ML-r2SCAN+rVV10 predicts that rhombohedral La8Br3N4Cl in No. 166 has a modulus of rigidity of 39.8 GPa. ML-r2SCAN predicts that triclinic barium strontium niobium oxide Ba2Sr3Nb10O30 in No. 1 has a modulus of rigidity of 63 GPa. ML-r2SCAN+U gives tetragonal magnesium nickel oxide MgNi2O4 in No. 88 a modulus of rigidity of 68 GPa. ML-r2SCAN gives Ba4Al8Zn3GaPt4 in P321 a modulus of rigidity of 29.7 GPa.